These calculated values have been blurred a little, so none is exact.

Approximate DFT (r2SCAN) predicts the metastable transition level above valence band (-1/-2) for germanium substituting for zirconium next to interstitial oxygen in monoclinic zirconia (P2₁/c) to be about 1.19 eV.
For magnesium substituting for gallium next to nitrogen substituting for oxygen in beta-gallium oxide (C2/m) (remark: Mg_Ga–N_O(+1) is lower with its parts further apart; Mg_Ga–N_O(+1) has rearranged away from the named sites; the host may rearrange around Mg_Ga–N_O(+1)), approximate DFT (r2SCAN) gives the transition level above valence band (+3/+1) as 1.1 eV.
For the TaS₂–monolayer antimonene interface, the unrelaxed work of separation expected from approximate r2SCAN+rVV10 is about 0.27 J/m².
For migration of the nickel interstitial in zincblende boron nitride (F4̄3m, neutral), we find the approximate DFT (r2SCAN) migration barrier (in all three dimensions) to be about 1.0 eV.
In approximate hybrid DFT (HSE06), the migration barrier (in all three dimensions) associated with germanium-vacancy-assisted migration of germanium-site tin in Ge (germanium) (-1 charge state, unpaired electrons: 1) (remark: At the lowest form or the saddle a carrier is only weakly bound, and spreads over much of the supercell; The program warned of excitonic_instability at the lowest form or on the highest hop, so an electronic state may not be the lowest) is 1.0 eV.
At the approximate hybrid DFT (HSE06) level, the binding energy (positive if they attract) (between neutral defects) for aluminum substituting for silicon next to hafnium substituting for silicon in quartz (silica) (P3₂21) is -0.28 eV.
For the hole barrier from the first layer into the second of the InP–InₓAl₁₋ₓAs (x = 0.625) heterointerface, (001) orientation, at the in-plane lattice constant of InP, approximate HSE06+SOC yields -0.06 eV.
For the electron barrier of Be on top of 3C-SiC(100) (remark: this method failed its lab check), approximate r2SCAN with HSE06 band edges yields about 0.2 eV.
Method: approximate hybrid DFT (HSE06); property: transition level above valence band (+1/0); structure: substitutional magnesium next to substitutional phosphorus in cubic diamond (carbon); value: 2.0 eV.
For carbon substituting for oxygen next to silicon substituting for zirconium in monoclinic zirconia (P2₁/c), the approximate PBE0 binding energy (positive if they attract) (C_O(+2) + Si_Zr(0) → C_O–Si_Zr(+2)) is about 2.9 eV.
Property: conduction offset (film less substrate); system: P3121 Se(10-10) on F-43m LiZnN(110); approximate r2SCAN+rVV10 with HSE06 band edges value: about -1.13 eV.
[approximate hybrid DFT (HSE06)] The binding energy (positive if they attract) (Hf_Ge(0) + v_O(0) → Hf_Ge–v_O(0)) for hafnium substituting for germanium next to a missing oxygen atom in quartz-type germanium dioxide is -0.41 eV.
What does approximate hybrid DFT (HSE06) give for the binding energy (positive if they attract) (between neutral defects) of aluminum substituting for germanium next to hydrogen at an interstitial site in rutile germanium dioxide (P4₂/mnm)? 4.5 eV.
